Neural-network predictions for materials that may not exist (not first-principles results).

Calculations on Zr$_{3}$Ta$_{3}$MnNbSb$_{8}$ (Immm) with ML-DFT-r2SCAN yield a universal anisotropic index of 0.33.

With ML-DFT-r2SCAN, we obtain for AgBO2 (R-3m) a universal anisotropic index of 15.6.

With ML-DFT-r2SCAN, we obtain for MgCoRuLa (Cmmm) a universal anisotropic index of 1.12.

With ML-DFT-r2SCAN, we obtain for Ba$_{6}$Sn$_{9}$Mo$_{2}$Pd (R3m) a universal anisotropic index of 0.34.